Formula, Symmetry, Theory, Unscreened plasma energy (minimum over polarisation directions) [eV]
orthorhombic Sr₂Hf₂Zn₁₄Ru₃, No. 62, ML-DFT-r2SCAN, 1.89